# Neural-network predictions for materials that may not exist (not simulated directly)

Formula & Symmetry & Theory & Vibrational free energy (600 K) [meV/atom] \\
\hline
Al5Ga35As24P16 & P3 & ML-DFT (r2SCAN) & -125 \\